Estimated by a model fitted to DFT

formula, functional, remark, work per unit area to separate the interface into two free surfaces [J m-2]
orthorhombic Ti₉Se₂(100)/tetragonal Y₂BiO₂(101) junction, ML-predicted r2SCAN+rVV10, -, 2.43
TaN(101̄1) (P6̄2m)/tetragonal BaSrTi₂O₆(100) [perovskite (110)] junction, ML-predicted r2SCAN+rVV10, this method failed a lab check: work of separation, 2.09